Calculated results with some random noise added

| Formula | Space group | Case | Functional | Remark | Result |
|---|---|---|---|---|---|
| wurtzite AlN | - | O$_{i}$ migration, q=-2 | approximate r2SCAN | - | energy barrier for migration within the (0 0 1) plane 1.16 eV |
| m-ZrO$_2$ | - | La$_{Zr}$–N$_{O}$ complex | approximate HSE06 | the host may rearrange around La_Zr–N_O(+4) | E$_{bind}$ for La$_{Zr}$ (q = -1) + N$_{O}$ (q = +5) ⇌ (La$_{Zr}$-N$_{O}$) (q = +4) (isolated defects minus complex) 1.11 eV |
| diamond cubic Si | - | V$_{Si}$–F$_{i}$ complex | approximate HSE06 | - | (0/−1) charge transition level above the VBM 1.13 eV |
| alpha-quartz SiO$_2$ | - | F$_{O}$–F$_{O}$ complex | approximate HSE06 | - | E$_{bind}$ for F$_{O}$ (q = +1) + F$_{O}$ (q = +1) ⇌ (F$_{O}$-F$_{O}$) (q = +2) (isolated defects minus complex) -0.28 eV |
| corundum (Al$_2$O$_3$) | - | Hf$_{Al}$–O$_{i}$ complex | approximate HSE06 | - | E$_{bind}$ for Hf$_{Al}$ (q = +1) + O$_{i}$ (q = +1) ⇌ (Hf$_{Al}$-O$_{i}$) (q = +2) (isolated defects minus complex) 0.12 eV |
| zircon-type ZrSiO$_4$ | - | Y$_{Zr}$–V$_{O}$ complex | approximate HSE06 | - | E$_{bind}$ for neutral defects (isolated defects minus complex) 3.47 eV |
| cubic diamond (C) | - | Be$_{C}$–Be$_{C}$ complex | approximate HSE06 | - | (−1/−2) charge transition level above the VBM 1.6 eV |
| monoclinic HfZrO$_4$ | Pc | Mg$_{Hf}$–V$_{O}$ complex, alloy in an ordered configuration | approximate HSE06 | - | E$_{bind}$ for E$_F$ at midgap (isolated defects minus complex) 1.57 eV |
| wurtzite ZnO | - | Sn$_{Zn}$–V$_{O}$ complex | approximate HSE06 | Sn_Zn–v_O(+4) may not be converged | (+4/+2) charge transition level above the VBM 0.06 eV |
| monoclinic HfO$_2$ | - | S$_{O}$–W$_{Hf}$ complex | approximate HSE06 | S_O–W_Hf(+8) may not be converged; the host may rearrange around S_O–W_Hf(+8); the host may rearrange around S_O(+6); S_O(+6) may not be converged; a level of S_O–W_Hf may be missing | E$_{bind}$ for S$_{O}$ (q = +6) + W$_{Hf}$ (q = +2) ⇌ (S$_{O}$-W$_{Hf}$) (q = +8) (isolated defects minus complex) -1.71 eV |